Task: estimate the ML-r2SCAN meta-GGA result for CaRuHfSi in C2.
Answer: estimated band gap 0.00 eV

Task: estimate the ML-r2SCAN meta-GGA result for ScMg8 in Cmcm.
Answer: estimated band gap 0.00 eV